# Values estimated by a neural network for materials that may not exist (not simulated directly)

When amorphous As47Al38Ti15 oxynitride with 20% N is calculated with ML-DFT-r2SCAN (remark: a learned potential made the glass), the energy of formation per atom is -2.21 eV per atom. When a-La-Si-Al-O-N (cation ratio La:Si:Al = 48:43:9, N/(N+O) = 0.3) is calculated with ML-DFT-r2SCAN (remark: a learned potential made the glass), the energy of formation per atom is -2.75 eV per atom. When a-Si-Mg-O-N (cation ratio Si:Mg = 96:4, N/(N+O) = 0.28) is calculated with ML-DFT-r2SCAN (remark: a learned potential made the glass), the energy of formation per atom is -2.29 eV per atom. We ran ML-r²SCAN+D3 on amorphous Ge18As7Se75 (remark: a learned potential made the glass) and found that its energy of formation per atom is -0.09 eV per atom. We ran ML-DFT-r2SCAN on amorphous Sb69La31 oxide (remark: a learned potential made the glass) and found that its energy of formation per atom is -2.30 eV per atom. When amorphous Si18Ge10Se43S29 is calculated with ML-r²SCAN+D3 (remark: a learned potential made the glass), the energy of formation per atom is -0.34 eV per atom. When a-Sr-Si-O-N (cation ratio Sr:Si = 75:25, N/(N+O) = 0.25) is calculated with ML-DFT-r2SCAN (remark: a learned potential made the glass), the energy of formation per atom is -2.44 eV per atom. We ran ML-r²SCAN+D3 on a-Ge–Sb–Te–S (35 at.% Ge, 22 at.% Sb, 32 at.% Te and 11 at.% S) (remark: a learned potential made the glass) and found that its energy of formation per atom is 0.02 eV per atom. We ran ML-r²SCAN+D3 on amorphous Si27Ge8S65 (remark: a learned potential made the glass) and found that its energy of formation per atom is -0.54 eV per atom. We ran ML-r²SCAN+D3 on a-Ge–Si–Te (47 at.% Ge, 12 at.% Si and 41 at.% Te) (remark: a learned potential made the glass) and found that its energy of formation per atom is 0.07 eV per atom. When amorphous Sb19S70As11 is calculated with ML-r²SCAN+D3 (remark: a learned potential made the glass), the energy of formation per atom is -0.06 eV per atom. We ran ML-DFT-r2SCAN on amorphous Al70Si24La6 oxide (remark: a learned potential made the glass) and found that its energy of formation per atom is -3.12 eV per atom.